1. intermetallic Pd7Zr in Im-3m, cubic: ML-DFT (r2SCAN) E_f -0.48 eV/atom
2. Hf64Y20Ga16 metallic glass (at.%): ML-DFT (r2SCAN) (remark: a learned potential made the glass) formation energy E_f -0.04 eV/atom
3. Cs7SbTe2 in P2/m, monoclinic, vacant Cs site, growth conditions most conducive to defect formation: ML-r²SCAN with HSE06 band edges (remark: further charges may be stable) formation energy with the Fermi level at midgap 0.41 eV
4. amorphous As20Sn65Se15: ML-hybrid DFT (HSE06) (remark: a learned potential made the glass) predicted band gap excluding tail states 1.39 eV
5. Pd2PtCu4 in P-1, (010) surface: ML-DFT (r2SCAN) work function φ 4.93 eV
6. LiPaCTe in R-3m, rhombohedral: ML-DFT (r2SCAN) effective mass of electrons 1.85 m_e
7. intermetallic La10Ni6Pd9Au5 in C2/m, monoclinic: ML-DFT (r2SCAN) bulk elastic modulus 91 GPa
8. Ca2NiAg2PdF12 in Cm, monoclinic: ML-hybrid DFT (HSE06) predicted energy gap 1.56 eV
9. amorphous Sn26Sb17Se37Te20: ML-r²SCAN+D3 (remark: a learned potential made the glass) predicted band gap excluding tail states 1.27 eV
10. BaAu3In2 in C2: ML-DFT (r2SCAN) shear modulus μ 17.8 GPa
11. BaTh14VSe25S21 in Pm, monoclinic: ML-hybrid DFT (HSE06) clamped-ion dielectric permittivity ε(∞) 6.41
12. PtSe2 monolayer contacted by Cd(10-10): ML-r²SCAN+rVV10 with HSE06 band edges (remark: this method failed a lab check) electron barrier height 0.68 eV
13. intermetallic HfCuAgZn in F-43m, cubic: ML-DFT (r2SCAN) predicted energy gap 0.00 eV
14. junction between Sr0.5Pb0.5TiO3 and SrZr0.25Ge0.75O3 on KTaO3(001): an ML model of a dielectric-dependent hybrid+SOC (remark: this method failed a lab check) VBO (Sr0.5Pb0.5TiO3 relative to SrZr0.25Ge0.75O3) 0.96 eV
15. rhodium silicide RhSi2 in Pnma, orthorhombic, (102) surface: ML-RPBE OH adsorption energy (RPBE) -1.01 eV
16. BaCa6Mg2Cd2Fe2O14 in P-1, triclinic: ML-DFT (r2SCAN) (remark: without LO-TO splitting) top zone-centre optical mode 639 cm-1